ML-r²SCAN+U predicts that ScCa$_3$S$_6$N$_{24}$ [R3, No. 146] has a Drude plasma frequency of 0.31 eV.
ML-r²SCAN+U predicts that Sc$_2$MnMg$_5$O$_8$ [Pm, No. 6] has a modulus of elasticity in shear of 109 GPa.